Calculated results with some random noise added

wurtzite AlN, aluminum vacancy beside scandium replacing an aluminum atom by approximate HSE06 (remark: Sc_Al–v_Al can rearrange into a lower defect; v_Al can rearrange into a lower defect) -> binding energy with the Fermi level at the conduction band's bottom 0.35 eV
α-Al2O3 (space group R-3c), F_O-V_O complex by approximate HSE06 -> binding energy (positive if they attract) (between neutral defects) 1.4 eV
germanium, 1NN complex of B substituting for Ge with Sn on the Ge sublattice by approximate HSE06 -> E_B (neutral) 0.12 eV
zinc-blende GaAs, B on Ga's site next to O on As's site by approximate HSE06 -> binding energy of the pair in charge state +1 0.02 eV
m-ZrO2, Hf_Zr-Ti_Zr complex by approximate HSE06 -> binding energy evaluated at the conduction band's bottom 0.02 eV
wurtzite GaN (space group P63mc), H at an interstitial site with S substituting for N as its nearest neighbour by approximate HSE06 -> binding energy (positive if they attract) (S_N(+1) + H_i(-1) → S_N–H_i(0)) 1.21 eV
diamond, nearest-neighbor pair of a H_i interstitial and phosphorus at a carbon site by approximate HSE06 (remark: P_C–H_i(+2) is lower with its parts further apart) -> binding energy of the pair in charge state +2 -1.35 eV
bulk 2H-MoS2, vacant S site directly beside an empty S lattice site by approximate HSE06 (remark: v_S–v_S(-3) has its parts in two layers) -> binding energy evaluated at the conduction band's bottom -0.13 eV